# Output of a DFT surrogate for materials that may not exist (not simulated directly)

Crystal; Space group; Case; Method; Remark; Result
Ge (001)–ErPt2 interface; -; -; ML-r²SCAN; -; interfacial energy γ 0.4 J m⁻²
Co3B7O14; Cc; at 300 K; ML-r²SCAN+U; -; isotopically pure κ_ph 12 W/(m·K)
As0.35Se0.11S0.54 glass; -; -; an ML model of a learned potential; -; ρ 3.1 g/cm3
cubic LuS (100)/orthorhombic GeS (100) stack; -; -; ML-r²SCAN+rVV10 with HSE06 band edges; this method failed a lab check; electron barrier height 0.3 eV
bilayer Nb2CS2 in the 1T phase; -; -; ML-r²SCAN+rVV10; this method failed a lab check; work of adhesion (W_ad) 0.39 J m⁻²
CaTe3; P-421m; Sb(Te); ML-DD-RSH-CAM; further charges may be stable; (1−/0) charge transition level above the VBM 0.4 eV
GaAuZn2Te4; I-42m; -; ML-r²SCAN and r²SCAN+rVV10; -; static dielectric constant 13
GaAs (110)–VCoSi interface; -; -; ML-r²SCAN with HSE06 band edges; this method failed a lab check; electron barrier height 0.5 eV
amorphous Zr67Mo33 oxynitride with 58% N; -; -; ML-r²SCAN+rVV10; a learned potential made the glass; formation energy per atom (E_form) -2.1 eV per atom
TaScSr2S6; I-4; -; ML-HSE; -; high-frequency relative permittivity 7.2
Tm2Te2Se; R-3m; neutral Va(Se), Se-rich; ML-r²SCAN; -; ΔE_f 5.0 eV
Y3LaSb4; Pm-3m; -; ML-r²SCAN; -; formation energy from the elements -1.4 eV per atom
HfNI bilayer; -; -; ML-r²SCAN+rVV10; this method failed a lab check; work of adhesion (W_ad) 0.28 J m⁻²
boron silicon aluminum oxynitride glass (Si/(B+Si+Al) = 0.41, Al/(B+Si+Al) = 0.07, N/(N+O) = 0.34); -; -; ML-r²SCAN+rVV10; a learned potential made the glass; E-modulus 82 GPa
Hf0.72Zr0.22Ba0.06O1.94 glass; -; -; ML-r²SCAN; a learned potential made the glass; DC dielectric constant 19
silicon tantalum scandium oxynitride glass (Ta/(Si+Ta+Sc) = 0.22, Sc/(Si+Ta+Sc) = 0.18, N/(N+O) = 0.09); -; -; an ML model of a learned potential; -; ρ 3.7 g/cm3